Estimated by a model fitted to DFT

ML-HSE06 run on monoclinic HfO2 (P21/c), Lu on Hf's site next to interstitial Na finished: pairing energy (energy released on pairing) for (Lu_{Hf}–Na_{i})′ formed from Lu_{Hf}′ + Na_{i}× = 0.19 eV
ML-predicted HSE06 run on 4H-SiC (P63mc), Be on Si's site next to N on Si's site (remark: shallow levels aren't counted) finished: (0/−1) level relative to the valence band maximum = 0.69 eV
estimated HSE06 run on wurtzite GaN (P63mc), S on N's site next to interstitial Ni (remark: shallow levels aren't counted) finished: (+2/+1) level relative to the valence band maximum = 1.21 eV
ML-predicted HSE06 run on alpha-quartz SiO2 (P3_221, No. 154), defect pair of an Ag substitutional on Si and a Ge substitutional on Si finished: pairing energy (energy released on pairing) for (Ag_{Si}–Ge_{Si})• formed from Ag_{Si}• + Ge_{Si}× = 0.18 eV